# Estimates from a network trained on simulations for known or invented materials (not first-principles results)

## KCu<sub>2</sub>F<sub>5</sub>·2H<sub>2</sub>O (space group Immm, no. 71)
ML-HSE results
estimated E<sub>gap</sub>: 4.68 eV

## ordered In<sub>1.5</sub>Ga<sub>0.5</sub>O<sub>3</sub> (space group Ia-3, no. 206), I on the O site (IO)
ML-HSE results
remark: further charges may be stable
ε(0/+1) − E<sub>v</sub>: 2.74 eV